Surrogate-model predictions

Compound, Case, Theory, Remark, (-2/-4) level measured from the valence band maximum [eV]
monoclinic HfO2, Na_Hf-P_Hf complex, estimated HSE06, shallow levels aren't counted, 4.73